hexagonal praseodymium(0001)/monoclinic zirconia(110) interface
functional: ML-r2SCAN+rVV10 with HSE06 band edges
remark: this method failed a lab check; 4f levels left out
n-type Schottky barrier height: 0.68 eV

single-layer antimonene supported on palladium(110)
functional: ML-r2SCAN+rVV10
work of separation without relaxation: 3.13 J/m²

triclinic CaZnSc(AsO4)2(O2) (space group #2), (001)-oriented surface, from the bulk band edges
functional: ML-HSE06
valence band maximum below the vacuum level: 7.90 eV

CrB-type tantalum monoboride (010)/germanium carbide (110) (F-43m) interface
functional: ML-r2SCAN+rVV10 with HSE06 band edges
remark: this method failed a lab check
n-type Schottky barrier height: 0.89 eV

rhombohedral bismuth (space group #166), dilute Co solute
functional: ML-r2SCAN+rVV10
heat of solution with respect to the pure elemental solute: 2.28 eV

a-W-Ge-Si-Al (18 at.% Ge, 5 at.% Si and 2 at.% Al, balance W)
functional: ML-r2SCAN
remark: a learned potential made the glass
ΔE_form: 0.33 eV per atom

triclinic C12H8CoN8 (space group #2), N self-interstitial
functional: ML-r2SCAN with HSE06 band edges
remark: further charges may be stable
(0/1-) CTL above the VBM: 2.04 eV

(210)-oriented orthorhombic HoPtGe surface (space group #62)
functional: ML-r2SCAN+rVV10
work function Φ: 3.87 eV

tetragonal La3RuSbSiO2Cl (space group #129)
functional: ML-r2SCAN+rVV10
estimated band-gap energy: 0.00 eV

monoclinic CaSi2B2PdO10 (space group #5)
functional: ML-r2SCAN
electronic dielectric constant: 4.63

TiZrGe (space group P-62m), Zr and Ti on each other's sites, charge: 0
functional: ML-r2SCAN
formation energy of a pair of neighbouring anti-site defects: 0.96 eV

monoclinic Ba5Sr35In8Ag16 (space group #15)
functional: ML-r2SCAN
E_f: -0.28 eV per atom